Values estimated by a neural network for possibly hypothetical materials:

[ML-r2SCAN with HSE06 band edges] Zr5Pb3/AlN(0001) (remark: this method failed a lab check): electron barrier height = 2.19 eV
[ML-r²SCAN] orthorhombic NbLiRb2O4(1 1 0) surface (C2221): surface energy γ = 0.33 J/m2
[ML-r2SCAN+rVV10 with HSE06 band edges] film of cubic CaTe(100) on cubic BaO(100), lattice match 2: valence band offset (film relative to the substrate) = 1.43 eV
[ML-r2SCAN with HSE06 band edges] Mg2Ti3O8 (P63mc), interstitial H, in the growth that favours it most (remark: further charges may be stable): defect formation energy E^f for a mid-gap Fermi level = -0.66 eV